Approximate values: calculated results with some random noise added.

For a complex of substitutional B and H at an interstitial site (B_Si–H_i) in diamond cubic elemental silicon (Fd-3m, cubic), the approximate HSE06 pair binding energy (isolated defects minus complex) for neutral pair from neutral constituents is 1.62 eV.
The approximate r2SCAN result for the migration barrier in all three dimensions of H interstitial migration in zinc-blende boron monoarsenide (singly negative) is 1.00 eV.
With approximate r2SCAN with HSE06 band edges, the p-type SBH for ScSb/6H-SiC (0001) (remark: this method failed its lab check) is 2.25 eV.
In this work, the energy of the highest saddle point for an impurity jump for Hf migration by the vacancy mechanism in Ga2O3 (C2/m, β-phase, on Ga's site, paired with a vacancy of Ga, charge -2) (remark: r2SCAN's barrier changed by -0.35 eV from the smaller supercell to the larger, so it may not be converged in the cell's size) at the approximate HSE06 level is 2.72 eV.
Density functional theory with approximate r2SCAN puts the metastable trap level Et − Ev (-1/0) for N on O's site next to interstitial Li in monoclinic HfO2 (P21/c) at about 4.8 eV.
The conduction-band offset (Ge minus Si) that approximate HSE06 assigns to the Ge/Si(110) heterojunction is 0.1 eV.
For a system consisting of As interstitial migration in α-quartz silicon dioxide (singly positive, unpaired electrons: 2) (remark: The lowest form's or the saddle's largest moves, in the smaller cell and then in HSE06, add up to over 0.8 Å, so HSE06's value is less sure), the approximate r2SCAN upper limit of the migration energy for three-dimensional diffusion is 1.76 eV.
For a complex of La substituting for Hf and H at an interstitial site (La_Hf–H_i) in monoclinic ordered Hf0.5Zr0.5O2 (Pc, monoclinic, an ordered alloy), the trap level Et − Ev (0/+1) expected from approximate r2SCAN is about -0.03 eV.
Property: work of separation; system: tetragonal WSi2 (101) on top of monoclinic B4C (010) (remark: this method failed a lab check: work of separation); approximate r2SCAN+rVV10 value: 2.4 J/m2.
As for a Σ17(410) grain boundary in Cu with substitutional O at the loose site, the segregation energy normalised per defect with approximate r2SCAN (Ansatz, on a learned potential's structure, mesh ang: 31.5) comes out at about -1.3 eV.
